# Predictions of a model fitted to DFT for materials that may not exist

- crystalline NbSiN2/a-HfO2: ML-DFT-r2SCAN (remark: a learned potential made the glass; this method failed a lab check) EWF 3.9 eV
- Sr2ZrO4 in P42/ncm, (100) surface: ML-DFT-r2SCAN γ_surf 1.1 J/m2
- Li3AgZn2Ge2O8 in P-1, No. 2, 300 K: ML-DFT-r2SCAN lattice contribution to thermal conductivity in the isotopically pure limit 3.1 W/m·K
- Zr6Ti7MoPb6 in P63/mcm, No. 193, Zr–Ti antisite pair, charge: 0: ML-DFT-r2SCAN energy cost of swapping two nearby atoms 0.1 eV
- Ca(001) deposited on Ta2Si(112) (CuAl2 type): ML-r2SCAN+rVV10 (remark: this method failed a lab check) work of separation W_sep 2.0 J/m2
- HfMo2/Ga2AsP(001) Schottky contact: ML-DFT-r2SCAN specific interface energy γ_i 0.3 J/m2
- Ca15Y3Mn2S21 in P2/m, No. 10: ML-DFT-r2SCAN compression modulus 64 GPa
- ScBeGe in P-6m2, No. 187: ML-DFT-PBEsol bulk resistivity at room temperature 15 micro-ohm cm